Surrogate-model predictions

[ML-predicted r²SCAN+rVV10] hexagonal Os (10-11)/cubic SrHg (111) interface: work of separation (WoS) = 2.75 J/m2
[ML-predicted r²SCAN+rVV10] cubic Pt (110)/trigonal Co2AlSi2 (11-20) interface: work of separation (WoS) = 4.49 J/m2
[ML-predicted r²SCAN+rVV10] hexagonal Zr2InN (0001)/hexagonal CaAgAs (10-10) interface (remark: this method failed a lab check: work of separation): work of separation (WoS) = 2.87 J/m2
[ML-predicted r²SCAN+rVV10] orthorhombic CuSe2 (001)/monoclinic Ir4Si5 (001) interface: work of separation (WoS) = 1.84 J/m2
[ML-predicted r²SCAN+rVV10] trigonal SrMg2Sb2 (0001)/rhombohedral AlF3 (0001) interface: work of separation (WoS) = 1.03 J/m2
[ML-predicted r²SCAN+rVV10] orthorhombic PdF4 (100)/orthorhombic SrSi6N8 (010) interface: work of separation (WoS) = 5.3 J/m2
[ML-predicted r²SCAN+rVV10] P21/m TaSe3(10-1) on P63/mmc Zr2N2S(0001) (remark: this method failed a lab check: work of separation): work of separation (WoS) = 0.34 J/m2
[ML-predicted r²SCAN+rVV10] cubic YSb (100)/orthorhombic ZrGe2 (001) interface: work of separation (WoS) = 1.11 J/m2
[ML-predicted r²SCAN+rVV10] tetragonal NbRu (110)/tetragonal Mo5Si3 (101) interface: work of separation (WoS) = 4.73 J/m2
[ML-predicted r²SCAN+rVV10] Fm-3m Au(111) on P63/mmc MnAs(10-10): work of separation (WoS) = 1.49 J/m2
[ML-predicted r²SCAN+rVV10] cubic TaC (100)/tetragonal HgCdTe2 (001) [zincblende (100)] interface (remark: this method failed a lab check: work of separation): work of separation (WoS) = 0.79 J/m2
[ML-predicted r²SCAN+rVV10] Ba(110) on Sr-ended SrMoO3(001) (cubic perovskite structure) (remark: this method has passed no lab check, and failed one on pairs that react): interfacial cleavage energy = 0.85 J/m2
[ML-predicted r²SCAN+rVV10] tetragonal Co2B (110)/rhombohedral AlF3 (01-12) interface (remark: this method failed a lab check: work of separation): work of separation (WoS) = 0.77 J/m2
[ML-predicted r²SCAN+rVV10] Sb (0001) in contact with Si-terminated RuSi (111) (remark: this method has passed no lab check, and failed one on pairs that react): interfacial cleavage energy = 0.83 J/m2
[ML-predicted r²SCAN+rVV10] cubic Au (111)/orthorhombic SrCO3 (101) interface (remark: this method failed a lab check: work of separation): work of separation (WoS) = 0.49 J/m2
[ML-predicted r²SCAN+rVV10] P42/mnm FeF2(110) on F-43m InSb(110): work of separation (WoS) = 0.86 J/m2
[ML-predicted r²SCAN+rVV10] Fm-3m LaSe(100) on P63/mmc MoTe2(0001) (remark: this method failed a lab check: work of separation): work of separation (WoS) = 0.77 J/m2
[ML-predicted r²SCAN+rVV10] P-3m1 Ni2In3(01-11) on F-43m AlSb(110) (remark: this method failed a lab check: work of separation): work of separation (WoS) = 1.31 J/m2
[ML-predicted r²SCAN+rVV10] P63/mmc Re(10-10) on C2/m Nb6C5(021): work of separation (WoS) = 5.09 J/m2
[ML-predicted r²SCAN+rVV10] cubic VN (100)/cubic RuAl (100) interface: work of separation (WoS) = 5.37 J/m2
[ML-predicted r²SCAN+rVV10] orthorhombic DyCl3 (021)/rhombohedral LaAlO3 (10-14) interface: work of separation (WoS) = 0.76 J/m2
[ML-predicted r²SCAN+rVV10] Mo(110) on LaInO3(001) (orthorhombic perovskite structure) (remark: this method failed a lab check: a work of adhesion's change between two substrates): interfacial cleavage energy = 2.58 J/m2
[ML-predicted r²SCAN+rVV10] orthorhombic NiB (010)/tetragonal Zr2Ni (211) interface: work of separation (WoS) = 4.03 J/m2
[ML-predicted r²SCAN+rVV10] I41md TaP(101) on C2/m SrBi2O4(100) (remark: this method failed a lab check: work of separation): work of separation (WoS) = 0.96 J/m2
[ML-predicted r²SCAN+rVV10] cubic Nb (100)/cubic Cu3VS4 (100) interface (remark: this method failed a lab check: work of separation): work of separation (WoS) = 2.71 J/m2
[ML-predicted r²SCAN+rVV10] hexagonal TiSe (10-10)/trigonal Co2AlSi2 (11-20) interface: work of separation (WoS) = 1.71 J/m2
[ML-predicted r²SCAN+rVV10] orthorhombic Pd3S (110)/cubic Ra (110) interface: work of separation (WoS) = 2.53 J/m2
[ML-predicted r²SCAN+rVV10] Pm-3m TbZn(110) on Pm-3m CsAu(100) (remark: this method failed a lab check: work of separation): work of separation (WoS) = 1.08 J/m2
[ML-predicted r²SCAN+rVV10] cubic Fe (111)/hexagonal ScTe (10-10) interface: work of separation (WoS) = 2.02 J/m2
[ML-predicted r²SCAN+rVV10] cubic ZrRu (110)/cubic Rb3AuO (110) interface (remark: this method failed a lab check: work of separation): work of separation (WoS) = 1.83 J/m2
[ML-predicted r²SCAN+rVV10] tetragonal FePt (001)/hexagonal YGa2 (0001) interface: work of separation (WoS) = 3.63 J/m2
[ML-predicted r²SCAN+rVV10] Al (001) in contact with K-terminated KMgF3 (001) (remark: this method failed a lab check: a work of adhesion's change between two substrates): interfacial cleavage energy = 0.25 J/m2